AgScIr4O2 (P4/mmm) | ML-r2SCAN | G-modulus: 83 GPa